crystal, space group, theory, estimated energy gap [eV]
Ca12PtV7O32, P1, ML-HSE06, 2.0
Ga₅In₅Pd, No. 187, ML-r2SCAN, 0.0